# Properties predicted by machine learning (not first-principles results)

MgZn4InAlO8 [#14], oxygen on the magnesium site (O_Mg), growth conditions giving the lowest defect formation energy by ML-r²SCAN with HSE06 band edges (remark: further charges may be stable) -> formation energy (EF = Eg/2) 4.39 eV
La3YAl3SbSe12 [#155], vacant selenium site (Va_Se), growth conditions giving the lowest defect formation energy by ML-r²SCAN with HSE06 band edges (remark: further charges may be stable) -> formation energy (EF = Eg/2) 2.15 eV